Estimates for ideal, clean interfaces

Q: What does ML-estimated r2SCAN+rVV10 give for the Pt(001)–Nb-terminated Nb2AlC(0001) interface (remark: this method has passed no lab check, and failed one on pairs that react)?
A: The work of separation is 6.7 J/m².

Q: What does ML-estimated r2SCAN+rVV10 give for the monoclinic Sr2Ru3O10(100)/A15 Nb3Au(111) interface?
A: The work of separation is 4.2 J/m².

Task: estimate the ML-estimated r2SCAN+rVV10 result for the body-centered tetragonal In(001)/hexagonal Hf2S(10-12) interface.
Answer: work of separation 2.6 J/m²

Q: What does ML-estimated r2SCAN+rVV10 give for I41/amd Sn(101) on P63/mmc Ti2InN(0001)?
A: The work of separation is 3.3 J/m².

Task: estimate the ML-estimated r2SCAN+rVV10 result for the tetragonal PtS(101)/cubic GaN(110) interface.
Answer: work of separation 1 J/m²

Q: What does ML-estimated r2SCAN+rVV10 give for P63mc Ru7B3(0001) on Pm-3m TlCl(100) (remark: this method failed a lab check: work of separation)?
A: The work of separation is 1.2 J/m².

Q: What does ML-estimated r2SCAN+rVV10 give for the cubic ScAl3(100)/hexagonal CdS(10-10) interface (remark: this method failed a lab check: work of separation)?
A: The work of separation is 1.1 J/m².

Q: What does ML-estimated r2SCAN+rVV10 give for Im-3m W(100) on R-3m CaUO4(01-12) (remark: this method failed a lab check: work of separation)?
A: The work of separation is 3.3 J/m².